These calculated values have been blurred a little, so none is exact

With approximate HSE06, we obtain for S migration by the interstitial mechanism in GeO2 in P42/mnm (rutile, charge +2) a long-range migration barrier (along [1 1 0]) of 2.26 eV.
With approximate r2SCAN, we obtain for Au on the Rh site paired with a Rh vacancy in fcc Rh a long-range migration barrier (in all three dimensions) of 1.82 eV.
With approximate r2SCAN, we obtain for O(Si) diffusing via V(Si) carrying total charge -1 in Si (diamond-cubic, unpaired electrons: 1) (remark: The program warned of excitonic_instability at the lowest form or on the highest hop, so an electronic state may not be the lowest; In HSE06 the form with 3 unpaired electrons is 0.09 eV lower, and its own barrier is 2.28 eV) a migration barrier (in all three dimensions) of 1.8 eV.
With approximate r2SCAN, we obtain for interstitial Cl atoms, q = -1 in InP (zinc-blende) an energy barrier for diffusion (excluding formation) (in all three dimensions) of 0.76 eV.